Sc₃Pt₄Al (P4/mmm) | ML-r²SCAN | elastic tensor component C66: 58.2 GPa
ScPtCuAu (I4̄m2) | ML-r²SCAN | elastic tensor component C66: 90.5 GPa
La₃Mg₄GaAg₂Te₂S₈ (P2/m) | ML-r2SCAN+rVV10 | elastic tensor component C66: 32.4 GPa
Cu₂CoScO₅ (Pna2₁) | ML-r2SCAN+U | elastic tensor component C66: 63.3 GPa
In5Ru2O12 (C2/m) | ML-r²SCAN | elastic tensor component C66: 56.5 GPa
Sc₂PdS₄ (C2/m) | ML-r2SCAN+rVV10 | elastic tensor component C66: 28.0 GPa
Er₃In₈As₃C₂ (C2/m) | ML-r²SCAN | elastic tensor component C66: 33.0 GPa
C₁₄H₁₆YbN₂O₆S (C2/c) | ML-r2SCAN+rVV10 | elastic tensor component C66: 7.8 GPa
RbGe₃BiTe₂S₄ (P1̄) | ML-r2SCAN+rVV10 | elastic tensor component C66: 10.4 GPa
LaYCo8P5 (Pmm2) | ML-r²SCAN | elastic tensor component C66: 109.9 GPa
Sr₂La₂Hf₅Co₂Si₄ (I4̄m2) | ML-r²SCAN | elastic tensor component C66: 60.5 GPa
HfPd₆Sb (P2/c) | ML-r²SCAN | elastic tensor component C66: 68.0 GPa
Sc₂Cu₄GaGe (Amm2) | ML-r²SCAN | elastic tensor component C66: 81.0 GPa
TmBi₂WO₈ (Cmmm) | ML-r²SCAN | elastic tensor component C66: 17.5 GPa
WNiGa (Imm2) | ML-r²SCAN | elastic tensor component C66: 152.1 GPa
VRhSe₂ (P4̄m2) | ML-r2SCAN+rVV10 | elastic tensor component C66: 40.5 GPa